Output of a DFT surrogate for possibly hypothetical materials:

formula; theory; remark; result
LaInO3(100)/monoclinic Ga2O3(100) interface; ML-r2SCAN+rVV10 with HSE06 band edges; -; valence band offset of LaInO3 with respect to Ga2O3 0.46 eV
TlInSe2(100)/AlP(111)A interface; ML-r2SCAN+rVV10 with HSE06 band edges; -; valence band offset of TlInSe2 with respect to AlP 0.71 eV
InSb(110)/SrBi2Ta2O9(100) interface; ML-r2SCAN+rVV10 with HSE06 band edges; -; valence band offset of InSb with respect to SrBi2Ta2O9 2.98 eV
SrBi2O4(100)/hexagonal MoS2(0001) interface; ML-r2SCAN+rVV10 with HSE06 band edges; -; valence band offset of SrBi2O4 with respect to MoS2 0.08 eV
Fm-3m PbSe(110) on Pnma Sb2Se3(100); ML-r2SCAN+rVV10 with HSE06 band edges; -; valence band offset of PbSe with respect to Sb2Se3 0.89 eV
P21/m Zn3Mo2O9(001) on P-4m2 CdZnTe2(100) [zincblende (110)]; ML-r2SCAN+rVV10 with HSE06 band edges; -; valence band offset of Zn3Mo2O9 with respect to CdZnTe2 -2.31 eV
P63/mmc InSe(0001) on Pmc21 ScAlN2(010) [wurtzite (10-10)]; ML-r2SCAN+rVV10 with HSE06 band edges; -; valence band offset of InSe with respect to ScAlN2 -0.55 eV
Ge(110)/LaFeO3(100) interface; ML-r2SCAN+rVV10 with HSE06 band edges; -; valence band offset of Ge with respect to LaFeO3 2.95 eV
Fm-3m BaSe(100) on I4mm Pb2ZrTiO6(110) [perovskite (100)]; ML-r2SCAN+rVV10 with HSE06 band edges; -; valence band offset of BaSe with respect to Pb2ZrTiO6 1.21 eV
rhombohedral InSe(0001)/BaMg2Sb2(0001) interface; ML-r2SCAN+rVV10 with HSE06 band edges; -; valence band offset of InSe with respect to BaMg2Sb2 -1.40 eV
MgSiN2(100)/XeF2(101) interface; ML-r2SCAN+rVV10 with HSE06 band edges; -; valence band offset of MgSiN2 with respect to XeF2 1.18 eV
Ag2SiS3(001)/RbBr(100) interface, lattice match 2; ML-r2SCAN+rVV10 with HSE06 band edges; -; valence band offset of Ag2SiS3 with respect to RbBr 1.25 eV
SrCl2(110)/CdGeAs2(100) interface; ML-r2SCAN+rVV10 with HSE06 band edges; -; valence band offset of SrCl2 with respect to CdGeAs2 -3.39 eV
I-42d MgGeAs2(001) on Pnma SrZrO3(010); ML-r2SCAN+rVV10 with HSE06 band edges; -; valence band offset of MgGeAs2 with respect to SrZrO3 3.14 eV
InGaSb2(100) [zincblende (110)]/MgTe2(110) interface; ML-r2SCAN+rVV10 with HSE06 band edges; -; valence band offset of InGaSb2 with respect to MgTe2 0.94 eV
I-42d CdGeAs2(101) on Fd-3m Si(100), fit 2; ML-r2SCAN+rVV10 with HSE06 band edges; -; valence band offset of CdGeAs2 with respect to Si 0.24 eV
MgB7(010)/Nb2O5(001) interface; ML-r2SCAN+rVV10 with HSE06 band edges; -; valence band offset of MgB7 with respect to Nb2O5 2.99 eV
AlGa3N4(010) [wurtzite (11-20)]/AlNbO4(110) interface; ML-r2SCAN+rVV10 with HSE06 band edges; -; valence band offset of AlGa3N4 with respect to AlNbO4 1.92 eV
LiTa3O8(010)/YN(100) interface; ML-r2SCAN+rVV10 with HSE06 band edges; -; valence band offset of LiTa3O8 with respect to YN -3.23 eV
BaHCl(101)/PtAs2(110) interface; ML-r2SCAN+rVV10 with HSE06 band edges; -; valence band offset of BaHCl with respect to PtAs2 -2.04 eV
Ge(110)/BaCu2Se2(100) interface; ML-r2SCAN+rVV10 with HSE06 band edges; -; valence band offset of Ge with respect to BaCu2Se2 0.83 eV
ErAuSn(110)/trigonal Pr2O3(0001) interface, lattice match 3; ML-r2SCAN+rVV10 with HSE06 band edges; 4f levels left out; valence band offset of ErAuSn with respect to Pr2O3 3.75 eV
KNbO3(010)/Bi2TeO6(010) interface; ML-r2SCAN+rVV10 with HSE06 band edges; -; valence band offset of KNbO3 with respect to Bi2TeO6 -0.32 eV
I-42d CuAlS2(101) on P-3m1 CaMg2Sb2(0001); ML-r2SCAN+rVV10 with HSE06 band edges; -; valence band offset of CuAlS2 with respect to CaMg2Sb2 -1.39 eV